Calculated results with some random noise added

Within approximate r²SCAN, Co_{i} migration in polar orthorhombic HfO2 (q = 0, unpaired electrons: 1) is found to have a migration barrier (along [0 0 1]) of 1.76 eV.
Within approximate HSE06, a Mg atom occupying a Si lattice site adjacent to a Mg atom occupying a Si lattice site in 4H-SiC (remark: Mg_Si–Mg_Si can rearrange into a lower defect) is found to have a binding energy (positive if they attract) (Mg_Si(0) + Mg_Si(0) → Mg_Si–Mg_Si(0)) of -0.39 eV.
A Zr atom occupying an Al lattice site adjacent to a Zr atom occupying an Al lattice site in sapphire (Al2O3) was studied in approximate HSE06, where its transition level above valence band (+2/+1) equals 5.15 eV.
A C atom occupying an O lattice site adjacent to a La atom occupying a Zr lattice site in ordered Hf0.5Zr0.5O2 [Pc] (ordered alloy) was studied in approximate HSE06, where its transition level below conduction band (+1/0) equals 1.82 eV.
Within approximate HSE06, an Al atom occupying a Ga lattice site adjacent to a N self-interstitial in wurtzite GaN is found to have a binding energy (positive if they attract) (Al_Ga(0) + N_i(+2) → Al_Ga–N_i(+2)) of 0.13 eV.